Zn(10-10) contact to monolayer BiOI by ML-r2SCAN+rVV10 -> unrelaxed work of separation 0.30 J/m²
monolayer SnS2 on Al(100) by ML-r2SCAN+rVV10 -> unrelaxed work of separation 7.55 J/m²
graphite contact to monolayer MoSSe (S side down) by ML-r2SCAN+rVV10 -> unrelaxed work of separation 0.33 J/m²
monolayer MoSe2 on ZrSiS by ML-r2SCAN+rVV10 -> unrelaxed work of separation 0.30 J/m²